Estimates for ideal, clean interfaces

Within ML-estimated r2SCAN+rVV10, Fm-3m Rh2P(100) on Pm-3m SrTiO3(100) (remark: this method failed a lab check: work of separation) is found to have a work of separation of 3.28 J/m². Cr(110) deposited on RuO2(100) (rutile type) was studied in ML-estimated r2SCAN+rVV10 (remark: this method has passed no lab check, and failed one on pairs that react), where its work of separation equals 4.41 J/m². Within ML-estimated r2SCAN+rVV10, GaO2H(100) covered by CuAu(101) (remark: this method failed a lab check: work of separation) is found to have a work of separation of 0.95 J/m². Within ML-estimated r2SCAN+rVV10, SrGeO3(11-1) covered by ZrGe(001) (remark: this method failed a lab check: work of separation) is found to have a work of separation of 1.03 J/m². LiZnP(110) covered by RuAl(110) was studied in ML-estimated r2SCAN+rVV10 (remark: this method failed a lab check: work of separation), where its work of separation equals 2.49 J/m². Within ML-estimated r2SCAN+rVV10, Ge2ON2(100) covered by Al6Ge5(10-11) is found to have a work of separation of 3.03 J/m². MoB(001) covered by Pd(100) was studied in ML-estimated r2SCAN+rVV10, where its work of separation equals 4.31 J/m². Within ML-estimated r2SCAN+rVV10, Fm-3m ScS(100) on Pm-3m Ti3AlN(100) is found to have a work of separation of 1.5 J/m².